Machine-learning estimates, not calculations

surrogate HSE06 predicts that Ga on Si's site next to interstitial Mn in 4H-SiC [P63mc] has an E_b (positive if bound) for Ga_Si⁻ + Mnᵢ⁰ -> (Ga_Si–Mnᵢ)⁻ of 0.22 eV.

ML-HSE06 gives the Sr_Hf–Li_Hf center in ferroelectric orthorhombic hafnium oxide (remark: shallow levels aren't counted) a (0/-) defect level above the top of the valence band of 1.13 eV.